Estimates for ideal, clean interfaces

estimated r²SCAN+rVV10 predicts that Pnnm Ti2Se(010) on I41/amd TbPO4(100) (remark: this method failed a lab check: work of separation) has a work of separation per unit area of 1.52 J m-2. estimated r²SCAN+rVV10 predicts that P63/mmc Hf3Al3C5(0001) on I4/mcm Fe2B(101) has a work of separation per unit area of 2.99 J m-2.